Machine-learning estimates, not calculations

Ca on Si's site next to Se on N's site in β-Si3N4 was studied in ML-estimated HSE06 (remark: shallow levels aren't counted), where its +2/+1 charge-state transition energy above the VBM equals 0.04 eV.
Within ML-HSE06, a nearest-neighbor pair of an extra, interstitial manganese atom and a Ga_i interstitial in alpha-GaN (remark: shallow levels aren't counted) is found to have a transition level above valence band (+3/+2) of 1.66 eV.
Within ML-estimated HSE06, a missing arsenic atom beside sodium substituting for aluminum in zinc-blende AlAs (remark: shallow levels aren't counted) is found to have a thermodynamic -1/-2 level above the valence band of 1.95 eV.
An extra, interstitial carbon atom next to a lithium interstitial in monoclinic ZrO2 [P21/c] was studied in ML-estimated HSE06, where its charge-neutral pair binding energy equals 2.09 eV.